Q: What does an ML model of a dielectric-dependent hybrid+SOC give for a CaSnO3/BiInO3 heterostructure on SrHf0.5Sn0.5O3(001) (remark: this method failed a lab check)?
A: The valence band lineup (CaSnO3 measured from BiInO3) is -1.5 eV.

Q: What does ML-DFT-r2SCAN give for the (110) surface of BeGeN2 [I-43m] (from the bulk band edges)?
A: The ionisation energy is 6.6 eV.